# Properties predicted by machine learning for possibly hypothetical materials

HfCo/a-HfO2 interface / ML-DFT-r2SCAN (remark: a learned potential made the glass) / unrelaxed work of separation: 3.56 J/m2
SiCo(0001) (P6_3mc, No. 186) / ML-RPBE / DFT-RPBE adsorption energy E_ads of N: 0.12 eV
AlGaAs (50% Al)/In0.125Al0.75Ga0.125As heterojunction grown on GaAs(110) / ML-HSE06 with spin–orbit coupling (remark: this method failed a lab check) / valence band offset ΔEv (positive if lower in In0.125Al0.75Ga0.125As): 0.07 eV
C2/m TaSb2(20-1) on Fd-3m La2Zr2O7(110) / ML-r2SCAN+rVV10 (remark: this method failed a lab check) / work of separation: 0.57 J/m2
Rb3NdSc2O6(10-10) (P6_3/mcm, No. 193) / ML-DFT-r2SCAN (remark: 4f levels left out) / IP: 3.21 eV
K3Ni2IO9 (P6_3/mmc, No. 194) / ML-r2SCAN+U / shear modulus G: 27.8 GPa
Ac4Bi2S9(201) (Pnma, No. 62), from the bulk band edges / ML-DFT-HSE06 / IP: 5.70 eV
amorphous boron-carbon-hydrogen (11 at.% B, 18 at.% C and 71 at.% H, mass density 2.179 g cm⁻³) / ML-r2SCAN+rVV10 (remark: a learned potential made the glass) / E-modulus: 203 GPa
rubidium aluminate (RbAlO2) (R-3m, No. 166), (0001) surface plane, from the bulk band edges / ML-DFT-r2SCAN / IP: 2.07 eV
C12H8O2CdN4 (P-1, No. 2) / ML-r2SCAN+rVV10 / predicted band-gap energy: 2.91 eV
amorphous Ta40La34Hf26 oxide / ML-r2SCAN+rVV10 (remark: a learned potential made the glass) / E-modulus: 98 GPa
Zn33Si6P4Pd21Ru6 (P4/mmm) / ML-DFT-r2SCAN / formation energy: -0.45 eV atom⁻¹
La0.5Y0.5ScO3/Sr0.5Ca0.5HfO3 heterojunction grown on SrTiO3(001) / an ML model of a dielectric-dependent hybrid with spin–orbit coupling (remark: this method failed a lab check) / conduction band offset ΔEc (positive if lower in La0.5Y0.5ScO3): -0.46 eV
ZrB2/c-BN(110) metal-semiconductor junction / ML-DFT-r2SCAN / γ_int: 4.19 J/m2
CoSc3Si4 (P2_1/m, No. 11), one cobalt and one scandium atom with their lattice sites swapped, charge: 0 / ML-DFT-r2SCAN / antisite pair formation energy (nearby sites): 3.27 eV
Bi(01-12)/monolayer GaTe contact / ML-r2SCAN+rVV10 / unrelaxed work of separation W_sep: 0.28 J/m2
ordered Hf0.75Zr0.25O2 (P1, No. 1), Hf vacancy (V_Hf) / ML-r2SCAN with HSE06 band edges (remark: further charges may be stable) / (+1/0) CTL above the VBM: 1.04 eV
RuP3 (P-1, No. 2), Ga interstitial defect (Ga_i), in the growth that favours it most / ML-r2SCAN with HSE06 band edges (remark: further charges may be stable) / E_form (EF at midgap): 3.53 eV
tetragonal TiAl(101)/orthorhombic PdP2O6(010) stack, coincidence cell 2 / ML-r2SCAN+rVV10 with HSE06 band edges (remark: this method failed a lab check) / ΦBn: 2.04 eV
Ga(010) in contact with anti-rutile-structured Ti2N(101) / ML-r2SCAN+rVV10 (remark: this method failed a lab check) / work of separation: 2.63 J/m2
AmTa3O9 (P2_1/m, No. 11) / ML-DFT-HSE06 / ion-clamped dielectric constant: 4.68
HgGeF6(011) (P-1, No. 2), from the bulk band edges / ML-DFT-r2SCAN / IP: 9.84 eV
RbAgTaS3 (C2/m) / ML-r2SCAN+rVV10 / effective mass of electrons: 1.15 mₑ
fcc Au(111) grown on rhombohedral MgB9N(10-11) / ML-r2SCAN+rVV10 (remark: this method failed a lab check) / work of separation: 2.48 J/m2